Q: What does ML-r²SCAN+SOC give for Sr2LaSbO6 (P21/c)?
A: The CB spin-splitting coefficient α is 0.000 eV Å.